ML-r²SCAN gives Sc5Rh4Si6 (Immm) an intraband plasma frequency of 2.34 eV.
ML-HSE06+SOC predicts that GaAs/GaP on Si0.0625Ge0.9375(110) (remark: this method failed a lab check) has a VBO (GaAs relative to GaP) of 0.35 eV.